Estimated by a model fitted to DFT

With estimated hybrid DFT (HSE06), we obtain for Ba on Zr's site next to S on O's site in monoclinic ZrO2 [P21/c] (remark: shallow levels aren't counted) a transition level above valence band (0/-2) of 2.55 eV.
Calculations on the Sn–vacancy complex (SnAl–VO) in sapphire (alumina) with ML-estimated hybrid DFT (HSE06) yield a binding energy (positive if they attract) (Sn_Al(0) + v_O(0) → Sn_Al–v_O(0)) of 2.37 eV.
Calculations on the Ti–Zr complex (TiGe–ZrGe) in quartz-type germanium dioxide with surrogate hybrid DFT (HSE06) yield a binding energy (positive if they attract) (Ti_Ge(0) + Zr_Ge(0) → Ti_Ge–Zr_Ge(0)) of 0.05 eV.
With ML-estimated DFT (r2SCAN), we obtain for Te migration by the interstitial mechanism in SiO2 [P3221] (α-quartz, charge -2) a migration barrier of 0.62 eV.